Estimated by a model fitted to DFT

estimated r²SCAN+rVV10 run on face-centered cubic Pb (111) grown on cubic ScB12 (110) finished: work of separation per unit area = 1.83 J m-2
estimated r²SCAN+rVV10 run on cubic RuAl (100) grown on hexagonal Zr (10-10) finished: work of separation per unit area = 5.75 J m-2
estimated r²SCAN+rVV10 run on rhombohedral Al2O3 (01-12) grown on orthorhombic BeSiN2 (010) finished: work of separation per unit area = 3.52 J m-2
estimated r²SCAN+rVV10 run on R-3m Ba3P2O8(0001) on R-3m Ge4As2Te7(0001) finished: work of separation per unit area = 0.27 J m-2